Machine-learned estimates follow: all values approximate what the named method would give, and none is a calculation or measurement. Some random noise has been added.

System: the Sn_Si substitutional defect at the interface of Si(110) with an overlayer of Na (remark: an idealized interface); functional: ML-r2SCAN; bulk-to-interface segregation energy: -0.8 eV.
The solute segregation energy (energy with the dopant at its preferred interface site less that with it in the semiconductor) that ML-r2SCAN assigns to one Cu atom in an interstitial position at the interface of Eu on Si(001) (remark: an idealized interface) is -3.64 eV.
ML-r2SCAN interface segregation energy (lowest-energy interface site minus semiconductor bulk site) for the Ge-on-Si substitution at the RhSi/Si(110) interface (remark: an idealized interface): 0.3 eV.
Applied to the NbPt2/Si(110) heterointerface hosting Ga on the Si sublattice (remark: an idealized interface), ML-r2SCAN gives the best-site segregation energy as about -1.19 eV.
The ML-r2SCAN solute segregation energy (energy with the dopant at its preferred interface site less that with it in the semiconductor) for Ge occupying one Si site located at the Si(001)/Sc5Sn3 (relaxed from COD 8104090) boundary (remark: an idealized interface) is about -0.17 eV.
Density functional theory with ML-r2SCAN puts the best-site segregation energy for a single Nb interstitial at the Si(111) face beneath a layer of VIr3 (remark: an idealized interface) at -2.6 eV.
At the ML-r2SCAN level, the segregation energy (best interface site versus semiconductor bulk, negative values favour pile-up) for one Be atom in place of a host Si atom at an interface site in the Ti3Sb/Si(001) stack (remark: an idealized interface) is -2.13 eV.
Entry for Ge substituting for Si where Al (fcc) meets Si(111) (remark: an idealized interface): ML-r2SCAN minimum segregation energy (interface minus semiconductor interior, at the most favourable site) = -0.11 eV.
Turning to the ScPt3/Si(001) heterointerface hosting an extra Pt atom between lattice sites (remark: an idealized interface), the ML-r2SCAN segregation energy per atom (most stable interface position minus a position inside the semiconductor) amounts to about -2.0 eV.
For P on the Si sublattice sitting between the amorphous In0.8Nb0.2O1.7 film and the Si(001) surface (remark: an idealized interface; a learned potential made the glass), we find the ML-r2SCAN dopant segregation energy (best interface site relative to the semiconductor interior, negative if the interface is preferred) to be about -1.0 eV.
What does ML-r2SCAN give for the segregation energy (minimum dopant energy over interface sites minus its energy within the semiconductor) of the S interstitial at the interface of amorphous Ba0.8La0.2O1.1 on Si(001) (remark: an idealized interface; a learned potential made the glass)? about -1.80 eV.
Within ML-r2SCAN, the segregation energy (best interface site versus semiconductor bulk, negative values favour pile-up) for an interstitial Ti atom at the interface between WSi2 and Ge(001) (remark: an idealized interface) comes to -3.24 eV.
According to ML-r2SCAN, the segregation energy per dopant atom for an interface between amorphous HfO2 and Si3Ge(001) containing P on a host lattice site (remark: an idealized interface; a learned potential made the glass) equals -0.5 eV.
If you need the bulk-to-interface transfer energy (dopant energy at the best interface site minus that in the semiconductor) for the IrO2/Si(110) interface with Mg on a host lattice site (remark: an idealized interface), ML-r2SCAN gives -6.06 eV.
